Crystal & Symmetry & Case & Method & Remark & Result \\
\hline
ZnWN2 & P63/mmc & interstitial H & ML-DD-RSH-CAM & further charges may be stable & donor level (1+/0) above E$_v$ 0.9 eV \\
palmierite (K$_2$Pb(SO$_4$)$_2$) & - & N$_{\mathrm{O}}$ defect & ML-r2SCAN with HSE06 band edges & further charges may be stable & donor level (1+/0) above E$_v$ 1.7 eV \\
BiAsO3 & P21212 & - & ML-HSE06 & - & predicted electronic band gap 3.8 eV \\
Si$_{0.0625}$Sn$_{0.9375}$/GaP$_{0.6875}$Sb$_{0.3125}$ heterojunction grown on Ge(001) & - & - & ML-HSE06 + spin-orbit coupling & this method failed a lab check & band offset CBM(GaP$_{0.6875}$Sb$_{0.3125}$) − CBM(Si$_{0.0625}$Sn$_{0.9375}$) 0.3 eV \\
rutile-type titanium dioxide (101)/scandium (0001) interface & - & - & ML-r2SCAN+rVV10 with HSE06 band edges & - & n-SBH 0.4 eV \\
Pd$_4$Pt$_7$Cu & P$\bar{3}$m1 & - & ML-r2SCAN & - & free-carrier plasma frequency 6.5 eV \\
Sc3Sb4RhSe12 & P-1 & - & ML-r2SCAN+rVV10 & - & bulk modulus 35 GPa \\
Mn$_6$Co$_2$Cu$_{24}$NiPd$_3$ & Pm & - & ML-r2SCAN & - & free-carrier plasma frequency 4.3 eV \\
phenacite-type Li$_2$MoO$_4$ & - & - & ML-r2SCAN & - & high-frequency relative permittivity 2.7 \\
titanium carbide (110)/rhodium (111) interface & - & - & ML-r2SCAN+rVV10 & this method failed a lab check & interface separation energy 5.3 J m⁻² \\
Ti$_{19}$As$_{20}$ & P$\bar{1}$ & - & ML-r2SCAN & - & bulk modulus 119 GPa \\
Ba3Si2TcSn3W7 & P4/mmm & - & ML-r2SCAN & - & bulk modulus 72 GPa \\